ML-HSE06 gives Dy₂Ge₃C₃N₄O₆ (C2/m) (remark: 4f levels left out) a predicted band gap of 4.22 eV.